# Estimates from a network trained on simulations for possibly hypothetical materials (not first-principles results)

Task: estimate the ML-r2SCAN result for non-crystalline SiPTaOx (Si:P:Ta = 76:15:9) (remark: a learned potential made the glass).
Answer: low-frequency dielectric constant 4.59

Q: What does ML-r2SCAN give for hydrogen in rhodium at 400 K?
A: The free energy of grain boundary segregation is -0.41 eV.

Q: What does ML-r2SCAN+rVV10 give for the interface between tin(100) and tungsten disilicide (110) (remark: this method failed a lab check)?
A: The separation work is 1.83 J/m2.

Q: What does ML-r2SCAN give for the (112) facet of ScNiInGe (I4̄m2)?
A: The surface energy σ is 0.90 J/m2.

Task: estimate the ML-r2SCAN result for the amorphous SiO₂/HfO₂ interface modified by an oxide layer of 75 at.% Sm and 25 at.% Sc on a cation basis (remark: a learned potential made the glass; this method failed a lab check; the HfO2 is largely crystalline).
Answer: threshold voltage shift -0.424 V

Task: estimate the ML-r2SCAN+rVV10 result for Rb2LiSb (Cmcm).
Answer: conduction-band effective mass 0.219 mₑ

Q: What does ML-r2SCAN+rVV10 give for trigonal silicon nitride (101̄0) on an orthorhombic Ru₂Si(001) substrate, lattice match 2 (remark: this method failed a lab check)?
A: The ideal work of separation (W_sep) is 2.86 J/m2.

Task: estimate the ML-r2SCAN+rVV10 result for non-crystalline BPbAlOx (B:Pb:Al = 56:34:10) (remark: a learned potential made the glass).
Answer: gravimetric density 5.17 g cm⁻³

Task: estimate the ML-HSE06 result for the (112) facet of Tl₆SnHg₃Ge₂Te₁₂ (Pnma) (from the bulk band edges).
Answer: VBM depth below vacuum 5.06 eV

Task: estimate the ML-r2SCAN+rVV10 with HSE06 band edges result for the interface between nickel(111) and strontium molybdate (112).
Answer: barrier height ΦBn 1.06 eV

Q: What does an ML model of a learned potential give for amorphous Si54Al46 oxynitride with 20% N?
A: The specific mass is 2.67 g cm⁻³.

Task: estimate the ML-r2SCAN+rVV10 result for the V_Sn⁰ defect in Sn₃Te₄ (R3̄m) (tin-rich environment).
Answer: defect formation enthalpy ΔHf 0.96 eV

Task: estimate the ML-r2SCAN+rVV10 result for cubic LaCd(100) on a rhombohedral bismuth telluride (0001) substrate (remark: this method failed a lab check).
Answer: ideal work of separation (W_sep) 2.23 J/m2

Q: What does ML-HSE06 give for Ta2TiCr3Bi2O19 (P3121)?
A: The predicted electronic band gap is 3.23 eV.

Q: What does ML-r2SCAN give for Al as a dilute alloying solute in Mn (manganese) (P6₃/mmc)?
A: The E_sol relative to the pure solute element is -0.70 eV.

Task: estimate the ML-r2SCAN result for a-Cu–Ta–Nb–Y (40 at.% Cu, 25 at.% Ta, 18 at.% Nb and 17 at.% Y) (remark: a learned potential made the glass).
Answer: gravimetric density 9.47 g cm⁻³

Q: What does ML-r2SCAN+rVV10 give for Ir(111) on WSi2(101) (molybdenum disilicide structure) (remark: this method failed a lab check)?
A: The separation work is 4.60 J/m2.

Q: What does ML-r2SCAN give for V as a dilute alloying solute in W (tungsten) (Im3̄m)?
A: The E_sol relative to the pure solute element is -0.37 eV.

Task: estimate the ML-HSE06 result for Na3Cu(SO4)3 (R3c).
Answer: predicted electronic band gap 2.04 eV

Task: estimate the ML-r2SCAN+rVV10 with HSE06 band edges result for Pnma TlF3(101) on P63/mmc WSe2(0001).
Answer: hole barrier from the film into the substrate -3.73 eV

Q: What does ML-r2SCAN+rVV10, from the Fermi surface give for AuPtS (Pmn2₁)?
A: The mean plasma energy ħω_p is 3.81 eV.

Task: estimate the ML-r2SCAN result for Y₅CoSe₄ (I4/m).
Answer: bulk modulus B0 69 GPa

Task: estimate the ML-r2SCAN+rVV10 result for non-crystalline HfAlZrOx (Hf:Al:Zr = 41:30:29) (remark: a learned potential made the glass).
Answer: formation energy per atom -3.57 eV per atom

Task: estimate the ML-r2SCAN result for W₂Ru₆B (P4/nmm).
Answer: E_form -0.09 eV per atom

Q: What does ML-r2SCAN give for Er₅Ga₃ on gallium arsenide (110)?
A: The interfacial energy is -1.23 J/m2.

Task: estimate the ML-HSE06 + SOC result for the aluminum arsenide–Ga₀.₉₃₇₅In₀.₀₆₂₅P heterointerface (substrate: GaAs(001)) (remark: this method failed a lab check).
Answer: electron barrier from the first layer into the second layer -0.02 eV

Q: What does ML-r2SCAN+U give for CoTe2O5 (Cm)?
A: The conduction-band effective mass is 1.31 mₑ.

Q: What does ML-r2SCAN+rVV10 with HSE06 band edges give for the Cr_Sn defect in TiSnF₆ (P2/c) (remark: further charges may be stable)?
A: The (1+/0) CTL above the VBM is 1.91 eV.

Q: What does ML-r2SCAN+rVV10 with HSE06 band edges give for α-Ti₂Se(100) on orthorhombic zinc silicon nitride (010), lattice match 2 (remark: this method failed a lab check)?
A: The barrier height ΦBn is 1.94 eV.

Task: estimate the ML-r2SCAN with hybrid band edges result for Sm₀.₉Y₀.₁O₁.₅ in contact with gallium arsenide (remark: a learned potential made the glass; this method failed a lab check; 4f levels left out).
Answer: conduction band offset (insulator relative to the semiconductor) 1.60 eV

Task: estimate the ML-r2SCAN result for scandium monoselenide on zinc oxide (0001).
Answer: interfacial energy -3.86 J/m2

Q: What does ML-r2SCAN+rVV10 with HSE06 band edges give for Ia-3 Lu2O3(100) on Fd-3m Si(110), fit 3?
A: The hole barrier from the film into the substrate is -3.09 eV.